Estimates, from a fitted model

For each compound: ML-estimated total thermal conductivity [W/(m K)]; ML-estimated mean atomic volume [Å³]
NbCoIn is 6.9, 16.52
Cu3SbTe4 is 6.0, 27.0
Cu2.98Ag0.02SbS4 is 2.94, 19.67
In1.61CuGe0.39S4 is 1.76, 21.3
LuLaLi2Cl8 is 1.13, 23.8
Cr2MgSe4 is 3.29, 21.6
RbTeBrCl4 is 0.404, 32.2
LuS0.8O0.2Br is 2.10, 25.6
Mg0.16Fe1.84SiO4 is 2.94, 10.80
Nd3GaFeTe7 is 0.76, 29.3
RbH4NF2 is 1.26, 11.56
Re3P7 is 17.6, 14.59
CdTl27Sb3Te19 is 0.379, 31.9
HfCa2S4 is 2.13, 24.1
MgSi2 is 15.0, 20.1
Au4Mg5K3F25 is 1.64, 14.08
Sc0.13Ga0.87N is 16.5, 11.82
AgCaF3 is 1.54, 14.39
AgSbO2 is 1.34, 16.15
rhombohedral thulium(III) bromide (TmBr3) (#148) is 1.36, 33.5
Ba3Mn3As6Ga2P2 is 1.80, 23.7
ScAlB1.95Nd0.05O6 is 12.3, 9.12
Si0.8Al0.2 is 22.7, 18.92
Ba5Si2P6 is 1.38, 29.1
ZnAs0.4SnP1.6 is 3.64, 23.0
GeWO4 is 6.5, 10.74
Cs2SeBr6 is 0.498, 34.1
Er2Lu2In2Si6O21 is 4.12, 12.46
Cd2SrN2 is 6.8, 16.16
CuSbSeO is 1.16, 16.89
SrZnBi2 (I4/mmm) is 14.5, 29.6
Na6ZrSe4O12 is 1.44, 14.29